Within ML-r2SCAN+rVV10 shifted to the HSE06 gap, C$_{13}$H$_{19}$ClO$_4$ in P2$_1$ is found to have an absorption coefficient at 589 nm from direct transitions of 0.0 per μm.

ordered Mg$_{0.25}$Cd$_{0.25}$Zn$_{0.5}$O in I$\bar{4}$2m was studied in ML-r2SCAN shifted to the HSE06 gap, where its absorption coefficient at 589 nm from direct transitions equals 0.1 per μm.